Estimated by a model fitted to DFT

Q: What does ML-estimated r2SCAN+rVV10 give for a hexagonal TiB2(10-11)/rhombohedral NiCl2(0001) stack (remark: this method failed a lab check: work of separation)?
A: The work of separation is 0.48 J/m².

Task: estimate the ML-estimated r2SCAN+rVV10 result for Im-3m Ta(100) on Pm-3m MgAg(111).
Answer: work of separation 3.02 J/m²

Task: estimate the ML-estimated r2SCAN+rVV10 result for a tetragonal WB(001)/β-Mo2N(100) stack.
Answer: work of separation 4.01 J/m²

Q: What does ML-estimated r2SCAN+rVV10 give for a hexagonal Nb2GaC(0001)/tetragonal TiGa3(001) stack?
A: The work of separation is 4.41 J/m².